* CaSi2Sb (P2_1/m): ML-r2SCAN meta-GGA shear modulus 25 GPa
* MgSc6ZnRh (P-62m): ML-r2SCAN meta-GGA shear modulus 25 GPa